# Properties predicted by machine learning for real and hypothetical materials

We ran ML-r²SCAN+rVV10 on Tl2Tb2UTe6 (C2/m) and found that its distance to the next conduction band of its spin is 0.05 eV.
When orthorhombic Mg$_2$PbV$_2$O$_8$ (Cmce) is calculated with ML-HSE06, on the structure from r²SCAN+U, of the electrons alone, at long wavelengths, the birefringence is 0.069.
We ran ML-HSE06 hybrid DFT on Li on Zn's site in ZnSiP2 (I-42d) (remark: further charges may be stable) and found that its transition level below conduction band (0/-1) is 1.95 eV.
We ran ML-r²SCAN+rVV10 on Zr (0001) on top of HfN (001) (rock salt type) (remark: this method failed a lab check) and found that its work of adhesion (at most twice the metal's surface energy) is 3.24 J/m².
When cubic GdCu$_2$Ni$_3$O$_8$ (Fm$\bar{3}$m) is calculated with ML-r²SCAN+U, the largest atomic moment is 7.1 μB.
When rhombohedral ordered Hf$_{0.9375}$Ti$_{0.0625}$O$_2$ (R3m) is calculated with ML-r2SCAN meta-GGA, the density is 10.0 g/cm³.
When U2Ni3BiAs5O22 (P4bm) is calculated with ML-r²SCAN+SOC, the conduction spin splitting coefficient α is 0.1535 eV Å.
We ran ML-PBEsol+U on monoclinic CaZn(SO$_4$)$_2$ (C2/m) and found that its birefringence is 0.036.
When rhombohedral Tl$_2$Sb$_2$Te (R$\bar{3}$m) is calculated with ML-r²SCAN+rVV10, the volume is 33.0 Å³/atom.
We ran ML-r2SCAN meta-GGA on hexagonal Re$_3$Cu$_4$Si$_2$ (P$\bar{6}$2m) and found that its volume is 12.6 Å³/atom.
When tetragonal Si$_3$Ge (112) [diamond structure (110)] deposited on cubic Si (110) is calculated with ML-r²SCAN+rVV10, the shortest distance across is 2.34 Å.
When the (001) surface of RbYSiO4 (P21/c) is calculated with ML-r2SCAN meta-GGA, the predicted gap at face is 4.15 eV.
When Tl2CdGeTe2O2 (C2) (at 300 K) is calculated with ML-r2SCAN meta-GGA, the tunnelling percent of conductivity is 27.2.
We ran ML-r2SCAN meta-GGA on monoclinic Au$_3$Cu$_4$B$_2$ (C2/m) and found that its mean interband ε2 from 800 to 2500 nm is 38.2.
When hexagonal La$_3$C$_3$Pt$_2$In (P$\bar{6}$2m) is calculated with ML-r2SCAN meta-GGA, the cohesive energy with spin-orbit coupling is 5.82 eV/atom.
We ran ML-r2SCAN meta-GGA on Sr2YZnIn (P3m1) and found that its colour CIELAB (L*) is 78.0.
When monoclinic CuNiCoCaS$_4$ (Cm) is calculated with ML-r²SCAN+rVV10, the size of the spin polarisation at Fermi level is 1.2 %.
When cubic Fr$_2$K$_3$AmCdBr$_{10}$ (Fm$\bar{3}$m) is calculated with ML-r²SCAN+rVV10 shifted to the HSE06 gap, the predicted onset above band gap is 0.165 eV.
We ran ML-r²SCAN+U on rhombohedral ZnMoF$_6$ (R$\bar{3}$) and found that its distance to the next valence band of its spin is 0.000 eV.
When the H interstitial ($\mathrm{H_{i}}$) in tetragonal CuBe$_2$InTe$_4$ (I$\bar{4}$2m) is calculated with ML-r²SCAN, against HSE06's band edges, the defect's deepest level, from the nearer band edge is 0.61 eV.
We ran ML-r²SCAN+rVV10 on tetragonal NaZn$_2$InTe$_4$ (I$\bar{4}$2m) and found that its universal anisotropy index is 1.14.
We ran ML-r2SCAN meta-GGA on monoclinic LuMgAlF$_8$ (P2$_1$/c) and found that its Debye temperature of the mean phonon frequency is 624 K.
When monoclinic Cs$_4$K$_3$CaAsSe$_3$ (C2/m) is calculated with ML-HSE06+D3, the density is 3.59 g/cm³.
We ran ML-r²SCAN+rVV10 on orthorhombic RuP$_2$ (101) deposited on orthorhombic Ba$_2$PdF$_6$ (100) and found that its shortest distance across is 1.79 Å.
When NiAl (110) on top of PbF$_2$ (111) (fluorite type) is calculated with ML-r²SCAN+rVV10 (remark: this method failed a lab check), the contact angle is 129 degrees.
We ran ML-r2SCAN meta-GGA on rhombohedral CaAlGe$_3$ (R3m) and found that its density is 4.19 g/cm³.
We ran ML-r2SCAN meta-GGA on orthorhombic Zr$_2$HfSi (Cmcm) and found that its formation energy with spin-orbit coupling is -0.54 eV/atom.
We ran ML-r2SCAN meta-GGA on Sc3Sn (P63/mmc) and found that its permittivity at 633 nm (ε2) is 16.8.
We ran ML-r2SCAN meta-GGA on rhombohedral Hf$_8$N$_5$ (R$\bar{3}$m) and found that its lowest plasma frequency is 2.87 eV.
When SrPdAl3 (I4mm) is calculated with ML-r2SCAN meta-GGA, the absorption of a small sphere in water (700 to 1350 nm) is 4.07 μm²/μm³.
When rhombohedral K$_2$BaN$_2$ (R$\bar{3}$m) is calculated with ML-r²SCAN+D4, the net magnetic moment is 0.001 μB/atom.
We ran ML-r²SCAN+rVV10 on cubic CaBe$_{15}$Se$_{16}$ (Im$\bar{3}$m) and found that its net magnetic moment is 0.000 μB/atom.